Machine-learning estimates for possibly hypothetical materials.

At the ML-r²SCAN with HSE06 band edges level, a Sc₂Pt contact to Ga₂AsP (001) (remark: this method failed a lab check) shows a Schottky barrier height for electrons of 0.75 eV.
According to ML-r²SCAN with HSE06 band edges, ZrVSi on AlGaSb2(110) (remark: this method failed a lab check) has a Schottky barrier height for electrons of 0.39 eV.
At the ML-r²SCAN with HSE06 band edges level, TiNi2Ga on AlN(10-10) (remark: this method failed a lab check) shows a Schottky barrier height for electrons of 2.59 eV.
At the ML-r²SCAN with HSE06 band edges level, a PtCoO₂ contact to CdZnTe₂ (001) (remark: this method failed a lab check) shows a Schottky barrier height for electrons of 1.01 eV.
According to ML-r²SCAN with HSE06 band edges, Pt5Ga3 on GaP(001) (remark: this method failed a lab check) has a Schottky barrier height for electrons of 1.30 eV.
According to ML-r²SCAN with HSE06 band edges, an Er₅Ga₃ contact to diamond (111) (remark: this method failed a lab check; 4f levels left out) has a Schottky barrier height for electrons of 4.04 eV.
According to ML-r²SCAN with HSE06 band edges, Ag3In on InAs(001) (remark: this method failed a lab check) has a Schottky barrier height for electrons of -0.34 eV.
At the ML-r²SCAN with HSE06 band edges level, RhGa on GaP(001) (remark: this method failed a lab check) shows a Schottky barrier height for electrons of 1.27 eV.
According to ML-r²SCAN with HSE06 band edges, LaPd5 on ZnO(0001) (remark: this method failed a lab check) has a Schottky barrier height for electrons of -0.60 eV.
At the ML-r²SCAN with HSE06 band edges level, a ScSn₂ contact to InGaAs₂ (001) (remark: this method failed a lab check) shows a Schottky barrier height for electrons of -0.42 eV.
At the ML-r²SCAN with HSE06 band edges level, a RuB₂ contact to AlGaN₂ (0001) (remark: this method failed a lab check) shows a Schottky barrier height for electrons of 1.85 eV.
At the ML-r²SCAN with HSE06 band edges level, a WNi₄ contact to diamond (111) (remark: this method failed a lab check) shows a Schottky barrier height for electrons of 4.37 eV.
According to ML-r²SCAN with HSE06 band edges, an ErH₂ contact to Si (110) (remark: this method failed a lab check; 4f levels left out) has a Schottky barrier height for electrons of 0.33 eV.
According to ML-r²SCAN with HSE06 band edges, a Fe₃Ge contact to Ge (111) (remark: this method failed a lab check) has a Schottky barrier height for electrons of 0.56 eV.
At the ML-r²SCAN with HSE06 band edges level, a Ni₃B contact to 4H-SiC (0001̄) (remark: this method failed a lab check) shows a Schottky barrier height for electrons of 1.25 eV.
According to ML-r²SCAN with HSE06 band edges, a RuO₂ contact to Si (100), with B segregated at the interface (remark: this method failed a lab check) has a Schottky barrier height for electrons of 0.62 eV.
According to ML-r²SCAN with HSE06 band edges, a ScZn₁₂ contact to GaN (101̄0) (remark: this method failed a lab check) has a Schottky barrier height for electrons of 1.02 eV.
According to ML-r²SCAN with HSE06 band edges, a PtTe₂ contact to AlGaN₂ (101̄0) (remark: this method failed a lab check) has a Schottky barrier height for electrons of 2.06 eV.
According to ML-r²SCAN with HSE06 band edges, a VRh contact to Si (100), with F segregated at the interface (remark: this method failed a lab check) has a Schottky barrier height for electrons of 0.58 eV.
According to ML-r²SCAN with HSE06 band edges, a NbPtSi contact to β-Ga₂O₃ (2̄01) (remark: this method failed a lab check) has a Schottky barrier height for electrons of 0.04 eV.
According to ML-r²SCAN with HSE06 band edges, a Sb contact to AlGaN₂ (101̄0) (remark: this method failed a lab check) has a Schottky barrier height for electrons of 1.69 eV.
According to ML-r²SCAN with HSE06 band edges, a WP₂ contact to ZnO (0001) (remark: this method failed a lab check) has a Schottky barrier height for electrons of -0.24 eV.
At the ML-r²SCAN with HSE06 band edges level, a Mo₂C contact to diamond (100) (remark: this method failed a lab check) shows a Schottky barrier height for electrons of 4.10 eV.
According to ML-r²SCAN with HSE06 band edges, a PtSn₂ contact to Ga₂AsP (001) (remark: this method failed a lab check) has a Schottky barrier height for electrons of 1.23 eV.
According to ML-r²SCAN with HSE06 band edges, Ti5Si3 on O-terminated diamond(111) (remark: this method failed a lab check) has a Schottky barrier height for electrons of 3.17 eV.
At the ML-r²SCAN with HSE06 band edges level, a LaGe contact to F-terminated diamond (110) (remark: this method failed a lab check) shows a Schottky barrier height for electrons of 0.68 eV.
According to ML-r²SCAN with HSE06 band edges, ScIn3 on AlGaN2(0001) (remark: this method failed a lab check) has a Schottky barrier height for electrons of 1.74 eV.
According to ML-r²SCAN with HSE06 band edges, a Nb₃Ga contact to diamond (100) (remark: this method failed a lab check) has a Schottky barrier height for electrons of 3.89 eV.
According to ML-r²SCAN with HSE06 band edges, a TiSi contact to AlN (0001) (remark: this method failed a lab check) has a Schottky barrier height for electrons of 2.52 eV.
According to ML-r²SCAN with HSE06 band edges, Pd5B2 on Cd2SeTe(110) (remark: this method failed a lab check) has a Schottky barrier height for electrons of -0.01 eV.
At the ML-r²SCAN with HSE06 band edges level, a ZrSi₂ contact to Ge (100) (remark: this method failed a lab check) shows a Schottky barrier height for electrons of 0.46 eV.
According to ML-r²SCAN with HSE06 band edges, Hf on AlGaN2(000-1) (remark: this method failed a lab check) has a Schottky barrier height for electrons of 1.00 eV.